Surrogate-model predictions

When interstitial Be next to interstitial Co in HfO2 (space group Pca21) is calculated with ML-estimated HSE06 hybrid DFT (remark: shallow levels aren't counted), the ε(0/+) − E_v is 4.39 eV. We ran ML-HSE06 hybrid DFT on zinc hopping between interstitial positions in hexagonal carborundum (space group P63mc) (4H, +1 charge state) and found that its migration barrier is 1.18 eV.